Machine-learning estimates, not calculations

A nearest-neighbor pair of a Cr atom at an interstitial site and a missing Hf atom in monoclinic HfO2 was studied in ML-predicted HSE06, where its energy lowering upon pairing, v_Hf(-4) + Cr_i(0) → v_Hf–Cr_i(-4) equals 1.79 eV.
Sn atom at an interstitial site carrying total charge +1 in SiC (3C) was studied in ML-predicted r2SCAN, where its migration barrier equals 3.19 eV.
Within surrogate HSE06, the Re_Al-Zr_Al pair in α-Al2O3 in R-3c (remark: shallow levels aren't counted) is found to have an energy of the 0/-1 transition above the valence band top of 6.24 eV.